| crystal | symmetry | theory | electron mass (along c) [m_e] |
|---|---|---|---|
| CsK(BH4)2 | R-3m, #166 | ML-r2SCAN meta-GGA | 0.84 |
| AcYOSe2 | P4/nmm | ML-r2SCAN+rVV10 | 3.2 |
| GeP | Cmc21 | ML-r2SCAN+rVV10 | 0.49 |
| ScAcCr2O8 | I-4m2, #119 | ML-r2SCAN+U | 3.3 |